The numbers that follow are not calculations or measurements: all are machine-learned estimates of what the specified method would give. Some random noise has been added.

The entry for the nearest-neighbour configuration of a single Si atom replacing O and an interstitial S atom in Hf0.5Zr0.5O2 in hafnia's polar orthorhombic form, with Hf and Zr in alternate (001) planes records the ML-estimated HSE06 binding energy (separated minus paired, all defects neutral) as 3.6 eV.
The ML-estimated r2SCAN number for the separation energy per unit area (after relaxation, impurity kept on the side that minimizes the energy) of B-ended HfB2(0001) (aluminium diboride structure) coated with Al(111), with 0.89 ML of Al at the boundary (remark: not checked against measurements) is about 1.8 J/m2.
The ML-estimated r2SCAN functional places the best-site segregation energy (interface minus semiconductor interior) for a substitutional Sn atom placed at the Rh2Ge-on-SiGe(001) interface (remark: an idealized interface) at -0.6 eV.
The entry for an interstitial Mo atom held at a monovacancy with four Bi substituted in its first shell in Si (Fd-3m) records the ML-estimated HSE06 capture energy (drop in energy on adding one neutral interstitial to the neutral cluster) as 0.6 eV.
With exchange and correlation described by ML-estimated r2SCAN, the segregation energy (final minus initial energy as the dopant leaves the semiconductor interior for the best interface site) for an interface between amorphous Ta0.9Nb0.1O2.5 and Si(001) containing Bi occupying one Si site (remark: an idealized interface; a learned potential made the glass) is -0.7 eV.
With exchange and correlation described by ML-estimated r2SCAN, the minimum segregation energy (interface minus semiconductor interior, at the most favourable site) for interstitial Mn at the boundary between SiGe(110) and a film of Re (remark: an idealized interface) is -2.3 eV.
For the relaxed film-substrate work of separation of an interface holding 11.2 atoms/nm² of C between Cd(0001) and Al2O3(100) (β-gallia structure) (remark: not checked against measurements), ML-estimated r2SCAN yields 0.1 J/m2.
For the binding energy for an interstitial Ru atom and the Ru-on-Si substitution in adjacent positions in the Si lattice (remark: all defects neutral), the ML-estimated HSE06 value is 1.9 eV.
At the ML-estimated r2SCAN level, the segregation energy per dopant atom for the Ag_i defect where HfGe meets Si(001) (remark: an idealized interface) is -2.9 eV.
This section concerns a single Sc interstitial and interstitial Pd in adjacent positions in the diamond lattice, whose binding energy (energy released when two neutral defects form a neutral pair) in ML-estimated HSE06 is 4.13 eV.
Checked the ML-estimated HSE06 neutral binding energy (referenced to the two isolated neutral defects, positive if pairing is favoured) for the nearest-neighbour configuration of a single Mo interstitial and the Ru_i defect in ZnSe and got 2.11 eV.
With the ML-estimated r2SCAN functional, the relaxed work of separation (impurity left on the energetically preferred surface) for Ta(110) bonded to MoSi-ended Mo3Si(001) (A15 structure) with C at a dose of 5.3e14 cm^-2 in between (remark: not checked against measurements) works out to 3.5 J/m².
